Output of a DFT surrogate

With ML-r²SCAN+rVV10 with HSE06 band edges, we obtain for 1L PtS$_{2}$ contacted by Co (10$\bar{1}$0) (remark: this method failed a lab check) an electron barrier of 1.3 eV.
With ML-r²SCAN, quasi-harmonic to first order, we obtain for La2CoAg in P21/m a mean linear thermal expansion at 300 K by r2SCAN of 12 10⁻⁶/K.